Estimates, from a fitted model

Columns: ML-estimated volume per atom [Å³]; ML-estimated formation enthalpy [eV/atom]
P3̄c1 UK₄C₃S₁₁ | 25.6 -0.83
Co₂Th₃C₃ | 16.94 -0.52
Np₂Si₄Sn₃ | 20.7 -0.33
C3H2Np2NCl4 | 18.49 -1.15
Mg₄Th | 25.4 -0.05
I4/mcm Th2Ni | 25.0 -0.32
Ag₂ThSi₂ | 18.96 -0.41
BNp₄S₄Mn₂Cl₂F₄ | 18.36 -2.42